Rough figures, taken from calculations and perturbed at random

According to approximate HSE, a Ca vacancy defect in cubic calcium difluoride (CaF2) [Fm-3m, #225] (remark: the host may rearrange around v_Ca(0)) has a transition level ε(-/0) measured down from the CBM of 8.01 eV.
At the approximate HSE level, Nb replacing Zr adjacent to Cl replacing O in baddeleyite (zirconium oxide) shows a transition level ε(0/+) measured down from the CBM of 1.25 eV.
At the approximate HSE level, an In vacancy defect adjacent to F replacing O in c-indium sesquioxide (remark: the host may rearrange around F_O–v_In(+1)) shows a transition level ε(2-/+) measured down from the CBM of 0.46 eV.
According to approximate HSE, antisite Si on the N sublattice adjacent to P replacing Si in beta-trisilicon tetranitride [P63/m, #176] (remark: P_Si–Si_N(-2) can rearrange into a lower defect; some electrons of P_Si–Si_N(-3) may be the host's own; P_Si–Si_N can rearrange into a lower defect) has a transition level ε(3-/2-) measured down from the CBM of 0.76 eV.